README: all listed values are machine-learned estimates of what the stated method would give and should not be cited as calculations or measurements. Some random noise has been added.

The ML-r2SCAN+rVV10 number for the relaxed separation energy per unit area of Pb(111)/ZrO₂(-111) (baddeleyite structure) with a sheet density of 3.0e14 titanium atoms per cm² between film and substrate (remark: this method failed a lab check: a work of adhesion's change between two substrates) is about 1.0 J/m².
We report the ML-r²SCAN relaxed interfacial work of separation for the TiAl(101)/CaF₂(111) (fluorite type) interface with a sheet density of 3.0e14 sulfur atoms per cm² (remark: not checked against measurements) as 0.46 J/m².
System: the iron interstitial next to substitutional chromium in Si-I; functional: ML-HSE; pair binding energy (positive if bound) for neutral pair from neutral constituents: 2.1 eV.
This section concerns one boron atom in place of a host Si atom at the interface of NbNi₃ on Si(100) (remark: an idealized interface), whose bulk-to-interface segregation energy in ML-r²SCAN is -0.6 eV.
Density functional theory with ML-r²SCAN puts the segregation energy per atom (most stable interface position minus a position inside the semiconductor) for the Fe_i defect placed at the VRh₃ (relaxed from COD 1523066)-on-Si(111) interface (remark: an idealized interface) at -1.59 eV.
Checked the ML-HSE interstitial trapping energy for an interstitial cobalt atom held at a vacancy whose nearest neighbours include two B in diamond cubic silicon (Fd3̄m, no. 227) (remark: all defects neutral) and got about 3.7 eV.
The segregation energy (minimum dopant energy over interface sites minus its energy within the semiconductor) that ML-r²SCAN assigns to the chromium interstitial at the interface that SiGe(110) forms with Tl (remark: an idealized interface) is -1.0 eV.
